{"formula": "HfO₁₆Si₇", "sg": "Immm, no. 71", "xc": "ML-DD-r²SCANH with spin-orbit coupling", "predicted band gap [eV]": 8.30}
{"formula": "NdSc3In3N7", "sg": "Cmc21", "xc": "ML-HSE06", "remark": "4f levels left out", "predicted band gap [eV]": 2.14}